# Output of a DFT surrogate for possibly hypothetical materials

ML-r²SCAN run on luzonite-type InGa3N4 finished: sub-bandgap reflectance = 0.180
ML-r²SCAN run on ErY3Ti4Si2O18 in P-1 finished: sub-bandgap reflectance = 0.126